{"compound": "Ga4FeCo2(111) surface", "space_group": "No. 123", "method": "ML-r2SCAN", "work function Φ [eV]": 4.43}
{"compound": "Al0.875Ga0.125As0.8125P0.1875/AlAs0.0625P0.9375 heterojunction (substrate: GaAs(001))", "method": "ML-HSE06 + SOC", "remark": "this method failed a lab check", "Ec(AlAs0.0625P0.9375) - Ec(Al0.875Ga0.125As0.8125P0.1875) [eV]": -0.40}
{"compound": "TlSc9Se9S2(101) surface", "space_group": "No. 2", "method": "ML-RPBE", "RPBE adsorption energy of N [eV]": 0.38}
{"compound": "TiSc3ZrSi2B6", "space_group": "No. 189", "method": "ML-r2SCAN", "heat of formation [eV/atom]": -0.86}
{"compound": "Y3Cu4Ge4", "space_group": "Immm", "system": "(112) surface", "method": "ML-r2SCAN", "work function Φ [eV]": 3.99}
{"compound": "hexagonal perovskite Ta4Ba5O15", "system": "barium vacancy migration, ion charge: 2, path: the easiest", "method": "ML-r2SCAN on a learned potential's paths", "diffusion barrier [eV]": 1.13}
{"compound": "Sn2H2BrClO2(001) surface", "space_group": "No. 2", "system": "from the bulk band edges", "method": "ML-HSE06", "valence band maximum below the vacuum level [eV]": 6.43}
{"compound": "amorphous Si70K30 oxynitride with 14% N", "method": "ML-r2SCAN", "remark": "a learned potential made the glass", "low-frequency dielectric constant": 6.03}
{"compound": "2L-Nb2CuSe4", "method": "ML-r2SCAN+rVV10", "remark": "this method failed a lab check", "work of separation [J/m^2]": 0.402}
{"compound": "Pd (001) on BeO (10−10) (wurtzite structure)", "method": "ML-r2SCAN+rVV10 with HSE06 band edges", "Schottky barrier to the conduction band [eV]": 5.83}
{"compound": "Pbca ZnAs(010) on P-3m1 SrMg2As2(0001)", "method": "ML-r2SCAN+rVV10 with HSE06 band edges", "Ev(ZnAs) - Ev(SrMg2As2) [eV]": 0.36}
{"compound": "KNbO3/Ba0.5Sr0.5TiO3 on La0.5Y0.5ScO3(001)", "method": "an ML model of a dielectric-dependent hybrid + SOC", "remark": "this method failed a lab check", "Ec(Ba0.5Sr0.5TiO3) - Ec(KNbO3) [eV]": 0.52}
{"compound": "HfBaSe3(11-20) surface", "space_group": "No. 194", "method": "ML-r2SCAN", "work function Φ [eV]": 4.91}
{"compound": "Hf2Zr3TiN2", "space_group": "Amm2", "method": "ML-r2SCAN", "predicted band gap Eg [eV]": 0.00}
{"compound": "Fm-3m Na2Se (111) on P-3m1 Pd3P2S8 (0001)", "method": "ML-r2SCAN+rVV10 with HSE06 band edges", "Ev(Na2Se) - Ev(Pd3P2S8) [eV]": 1.77}
{"compound": "Im-3m Li (100) contact on Pm-3m SrTiO3 (100)", "method": "ML-r2SCAN+rVV10 with HSE06 band edges", "remark": "this method failed a lab check", "Schottky barrier to the conduction band [eV]": 0.06}